Machine-learning estimates, not calculations

c-BN(110) on Cu₂CdGeTe₄(110) by ML-predicted r2SCAN+rVV10 → work of interfacial separation 0.43 J/m²
BaF₂(110) on ZrSe₃(001) by ML-predicted r2SCAN+rVV10 → work of interfacial separation 0.25 J/m²
AgGaTe₂(110) on Mg₂Si(110) by ML-predicted r2SCAN+rVV10 → work of interfacial separation 1.37 J/m²
HoHg(111) on Be(0001) by ML-predicted r2SCAN+rVV10 → work of interfacial separation 2.31 J/m²
Ni₃Sn₄(100) on RbTmO₂(0001) by ML-predicted r2SCAN+rVV10 (remark: this method failed a lab check: work of separation) → work of interfacial separation 0.51 J/m²
Ta₂AlC(0001) on ErSb(100) by ML-predicted r2SCAN+rVV10 → work of interfacial separation 2.64 J/m²
Be(0001) on a ZnAl₂O₄(001) substrate by ML-predicted r2SCAN+rVV10 (remark: this method failed a lab check: a work of adhesion's change between two substrates) → work of separation (WoS) 0.93 J/m²
SrHg(110) on Mo(110) by ML-predicted r2SCAN+rVV10 → work of interfacial separation 2.3 J/m²
Ag(111) on MgBe₂N₂(101̄1) by ML-predicted r2SCAN+rVV10 (remark: this method failed a lab check: work of separation) → work of interfacial separation 0.72 J/m²
Ta₂C(0001) on BiOI(001) by ML-predicted r2SCAN+rVV10 (remark: this method failed a lab check: work of separation) → work of interfacial separation 0.85 J/m²
LaPd₃(111) on HfTe₂(0001) by ML-predicted r2SCAN+rVV10 → work of interfacial separation 1.14 J/m²
V₃B₂(110) on Ru(0001) by ML-predicted r2SCAN+rVV10 → work of interfacial separation 5.81 J/m²
Mo(110) on TeO₃(101̄1) by ML-predicted r2SCAN+rVV10 (remark: this method failed a lab check: work of separation) → work of interfacial separation 5.45 J/m²
NdCd(100) on Zr₅Te₄(110) by ML-predicted r2SCAN+rVV10 → work of interfacial separation 1.61 J/m²
TaC(100) on Mn₂Au(001) by ML-predicted r2SCAN+rVV10 → work of interfacial separation 3.92 J/m²
tetragonal GeO₂(100) on Te₂SO₇(110) by ML-predicted r2SCAN+rVV10 → work of interfacial separation 0.37 J/m²